# Predictions of a model fitted to DFT for materials that may not exist (not calculations)

Ca₂PtInGaC₃ (No. 42) | ML-r²SCAN+rVV10 | ΔHf -0.30 eV/atom
Be₂Sn₂AsP₃ (No. 5) | ML-HSEsol | ΔHf -0.28 eV/atom